Estimates for ideal, clean interfaces

the Zr3AlN(001) (Cmcm)/LaGa2(0001) (P6/mmm) interface was studied in estimated r2SCAN+rVV10, where its interfacial work of separation equals 2.69 J m⁻².